Machine-learning estimates, not calculations

P63/m Nb3Se4(10-10) on I41md TaAs(001) | ML-r²SCAN+rVV10 | interface separation energy: 2.05 J/m2
β-WP2(010) on top of cubic NbC(100) | ML-r²SCAN+rVV10 | interface separation energy: 1.35 J/m2
P4/mmm PdHg(110) on I4/mcm CuAl2(110) | ML-r²SCAN+rVV10 | interface separation energy: 2.52 J/m2
Pm-3m RuAl(100) on Cmcm Fe3Al2Si4(010) | ML-r²SCAN+rVV10 | interface separation energy: 6.29 J/m2
Ca(111)/NiSi(011) (MnP type) | ML-r²SCAN+rVV10 (remark: this method has passed no lab check, and failed one on pairs that react) | work of interfacial separation per unit area: 2.65 J/m2
Im-3m W(111) on P-62m TaN(10-10) | ML-r²SCAN+rVV10 | interface separation energy: 4.61 J/m2
Fd-3m ZnCr2O4(110) on F-43m GaSb(110) | ML-r²SCAN+rVV10 | interface separation energy: 1.28 J/m2
D03 Fe3Si(100) on top of hexagonal Cr2AlC(0001) | ML-r²SCAN+rVV10 | interface separation energy: 5.22 J/m2
cubic LaCd(110) on top of C15 LuIr2(100) | ML-r²SCAN+rVV10 | interface separation energy: 3.17 J/m2
I4/mcm Ta5Si3(110) on P21/m TaSe3(001) | ML-r²SCAN+rVV10 | interface separation energy: 2.47 J/m2
orthorhombic YSi(111) on top of fcc Th(111) | ML-r²SCAN+rVV10 | interface separation energy: 2.04 J/m2
tetragonal Mo2B(001) on top of tetragonal Ta2Ni(211) | ML-r²SCAN+rVV10 | interface separation energy: 5.46 J/m2
cubic CoAl(110) on top of orthorhombic PbZrO3(001) | ML-r²SCAN+rVV10 (remark: this method failed a lab check: work of separation) | interface separation energy: 1.36 J/m2
tetragonal TiAl(110) on top of rhombohedral BaTiO3(11-20) | ML-r²SCAN+rVV10 (remark: this method failed a lab check: work of separation) | interface separation energy: 1.58 J/m2
orthorhombic Cr3C2(101) on top of cubic BaNbO3(100) | ML-r²SCAN+rVV10 | interface separation energy: 2.73 J/m2
Pnma SrHfO3(010) on Pna21 BiInO3(100) | ML-r²SCAN+rVV10 | interface separation energy: 1.29 J/m2